{"formula": "K4FeTe3", "sg": "C2/c", "case": "(10-2) face, from the bulk band edges", "xc": "ML-HSE", "ionization potential [eV]": 3.68}
{"formula": "Ni2CuB2", "sg": "P4/mbm", "case": "(201) surface", "xc": "ML-r²SCAN", "surface formation energy [J/m2]": 1.77}
{"formula": "Hf3Nb2Co2Ni7Sn3", "sg": "Immm", "xc": "ML-r²SCAN", "Drude plasma energy ħΩ_p [eV]": 1.95}
{"formula": "ScZrS3", "sg": "P2_1/m", "xc": "ML-r²SCAN+rVV10", "shear modulus [GPa]": 40.7}
{"formula": "amorphous Ge43As14Se43", "xc": "ML-r²SCAN+rVV10", "remark": "a learned potential made the glass", "Young's modulus [GPa]": 31.0}
{"formula": "Cu5AlTe4", "sg": "I-42m", "xc": "ML-HSE", "estimated bandgap energy [eV]": 1.11}
{"formula": "Sr7Co2Si5P2N3", "sg": "Fddd", "xc": "ML-r²SCAN", "formation energy [eV/atom]": -0.89}
{"formula": "CeZr7Se4", "sg": "P4/nmm", "xc": "ML-r²SCAN+rVV10", "bulk modulus B [GPa]": 83}
{"formula": "MgAl2Te4", "sg": "I-42m", "case": "T = 300 K", "xc": "ML-r²SCAN+rVV10", "lattice thermal conductivity without isotope scattering [W/(m·K)]": 7.9}
{"formula": "La3Sc3AsPSe4", "sg": "R-3m", "case": "(0001) face", "xc": "ML-r²SCAN+rVV10", "E_vac − EF [eV]": 4.46}
{"formula": "interface of β-Al1.25In0.5Ga0.25O3 with β-Al0.5In0.25Ga1.25O3 grown on β-Al0.75In0.5Ga0.75O3(010)", "xc": "an ML model of a dielectric-dependent hybrid+SOC", "remark": "this method failed a lab check", "VBO (first layer − the second layer) [eV]": -0.27}
{"formula": "ordered Cd0.75Zn0.25S", "sg": "P-43m", "case": "sulfur antisite on the zinc site (S_Zn)", "xc": "ML-r²SCAN with HSE06 band edges", "remark": "further charges may be stable", "(+/0) CTL above the VBM [eV]": 0.81}
{"formula": "monolayer HfS2/Mg(0001)", "xc": "ML-r²SCAN+rVV10 with HSE06 band edges", "remark": "this method failed a lab check", "n-type Schottky barrier [eV]": 0.26}
{"formula": "amorphous K0.59Te0.22Al0.15La0.04O1.02", "xc": "ML-r²SCAN+rVV10", "remark": "a learned potential made the glass", "density [g cm⁻³]": 3.68}
{"formula": "amorphous B0.8Si0.2O0.97N0.42 on GaN", "xc": "ML-r²SCAN with hybrid band edges", "remark": "a learned potential made the glass; this method failed a lab check", "electron tunneling barrier [eV]": 4.19}
{"formula": "Li3TeI", "sg": "P21/m", "xc": "ML-r²SCAN+rVV10", "remark": "without LO-TO splitting", "highest optical phonon frequency at Γ [cm^-1]": 379}